Predictions of a model fitted to DFT for materials that may not exist

Task: estimate the ML-r2SCAN result for amorphous Sc0.46Zr0.35Te0.14Y0.05O1.75 (remark: a learned potential made the glass).
Answer: εs 20.9

Task: estimate the ML-r2SCAN result for amorphous Al43Si30Zr20Hf7 oxynitride with 48% N (remark: a learned potential made the glass).
Answer: εs 13.0

Q: What does ML-r2SCAN give for amorphous Al74Pt26 oxide (remark: a learned potential made the glass)?
A: The εs is 10.0.

Task: estimate the ML-r2SCAN result for amorphous In0.36Zn0.29Sn0.25Al0.1O1.48 (remark: a learned potential made the glass).
Answer: εs 14.6